Estimates, from a fitted model

ML-estimated linear thermal expansion coefficient [10⁻⁶/K]
Li₀.₅₄Ag₀.₄₆GaSe₂ = 9
V0.96Ta0.04C0.88 = 7.8
AgCrKO₄ = 25
Sc₆Lu₄Ge₈O₃₁ = 3.9
Cu₂NiGeS₄ = 10
Ti0.82Nb0.18 = 9
Sr2Tb2Mg2Ti3O13 = 10
Mg0.9Co0.1WO4 = 8